Machine-learning estimates for known or invented materials:

compound & symmetry & system & method & remark & result \\
\hline
SnAuO$_3$ & Cmmm & - & ML-hybrid DFT (HSE06) & - & estimated E$_g$ 0.00 eV \\
C$_5$H$_3$ClN$_2$O$_2$ & P2$_1$/c & (2 0 $\bar{1}$) facet & ML-DFT (r2SCAN) & - & surface energy γ 0.10 J/m^2 \\
LiIn3Al & Cmcm & (021) surface & ML-DFT (r2SCAN) & - & surface energy γ 0.55 J/m^2 \\
Tm$_2$Mn$_2$S$_5$ & P$\bar{3}$m1 & - & ML-r²SCAN+rVV10 & without LO-TO splitting & ω$_{max}$(Γ) 330 1/cm \\